| formula | space group | case | functional | defect formation energy [eV] |
|---|---|---|---|---|
| Bi2TeSe5 | Cmcm | neutral Te vacancy, Te-rich | ML-r²SCAN | 1.12 |
| ordered W0.875Mo0.125 | R-3m | neutral missing tungsten atom (v_W), W-rich | ML-r²SCAN | 3.46 |
| Mg2VO4 | I41/amd | neutral O vacancy, O-rich | ML-r2SCAN+U | 5.59 |
| NiSc3Si4 | P21/m | neutral Sc vacancy, Sc-rich | ML-r²SCAN | 3.74 |